Neural-network predictions for materials that may not exist:

## NbB2 on AlGaN2(000-1)
ML-r2SCAN with HSE06 band edges results
remark: this method failed a lab check
electron barrier height: 1.91 eV

## non-crystalline titanium tantalum bismuth oxide (Ti0.55Ta0.39Bi0.06O2.165)
ML-r2SCAN+rVV10 results
remark: a learned potential made the glass
E-modulus: 102 GPa

## La3In5Cu16Si3Au4 (Cm)
ML-r2SCAN results
formation energy: -0.27 eV/atom

## amorphous As75Al19Ti6 oxide
ML-r2SCAN results
remark: a learned potential made the glass
estimated band gap including tail states: 3.31 eV

## MgSc3N (Pmn21)
ML-r2SCAN results
bulk modulus: 73 GPa

## CaMgGe2O6 (P2/m), Ca/Ge site exchange, charge: 0
ML-r2SCAN results
close anti-site pair energy: 3.84 eV

## In2Ga3O6N (P3m1), In migration by the vacancy mechanism, charge: 2, path: the easiest
ML-r2SCAN on a learned potential's paths results
migration energy barrier: 1.96 eV

## non-crystalline strontium hafnium oxide (Sr0.52Hf0.48O1.48)
ML-r2SCAN results
remark: a learned potential made the glass
static k value: 14.8

## amorphous In61W23Al16 oxide
ML-r2SCAN+rVV10 results
remark: a learned potential made the glass
ΔE_f: -2.14 eV/atom

## Zr3Ta(001) (Cmcm)
ML-r2SCAN results
surface formation energy: 1.84 J m-2

## SrCaPt2Ga4 (Amm2)
ML-PBEsol results
resistivity ρ at 300 K: 23.6 micro-ohm cm

## MgTe2Ir2Se6 (P-3c1)
ML-r2SCAN+rVV10, quasi-harmonic to first order results
direction-averaged linear expansion coefficient α_L(300 K) computed with the r2SCAN functional: 9.7 ×10⁻⁶ K⁻¹

## Cu2GaAlSe2S2 (C2), hydrogen at an interstitial site (H_{i}), defect formation energy minimized over growth conditions
ML-r2SCAN with HSE06 band edges results
remark: further charges may be stable
defect formation energy E^f for a mid-gap Fermi level: 1.94 eV

## Sr2YTi12Be6Sn18 (P1)
ML-r2SCAN results
bulk modulus: 83 GPa

## Fe4RuSi5 (P4/mmm)
ML-r2SCAN results
modulus of elasticity in shear: 135 GPa

## Cd (0001) on a Si2N2O (110) (sinoite structure) substrate
ML-r2SCAN+rVV10 with HSE06 band edges results
electron barrier height: 4.12 eV